Calculated results with some random noise added

Crystal & Space group & System & Method & Remark & Result \\
\hline
rutile SnO2 & - & F atom at an interstitial site, q = -1 & approximate r2SCAN & - & migration energy (along [0 0 1]) 0.16 eV \\
ZrO2 & P21/c & vanadium migration by the interstitial mechanism, monoclinic, charge +5 & approximate DFT-r2SCAN & - & migration barrier along [1 0 1] 2.41 eV \\
Al2O3 & - & Sb on interstitial sites with charge +5, corundum & approximate r2SCAN & In r2SCAN a form with the displaced host atom further from the guest, or the host further rearranged, lies up to 0.7 eV below the lowest compact form & migration barrier (in all three dimensions) 5.23 eV \\
TaN & - & Ru_Ta–V_Ta pair, WC-type & approximate r2SCAN & 2 of the search's elastic bands or relaxations gave no result, which could hide a lower path & migration barrier (within the (0 0 1) plane) 3.74 eV \\